# Properties predicted by machine learning (not first-principles results)

When P63mc CdS(11-20) on Ibam Ba2ZnAs2(010), fit 2 is calculated with ML-r²SCAN+rVV10, the interface dipole is 2.18 eV.
We ran ML-r²SCAN+rVV10 on triclinic C11H12ClTaO4 in P-1, No. 2 and found that its predicted least direct gap is 3.07 eV.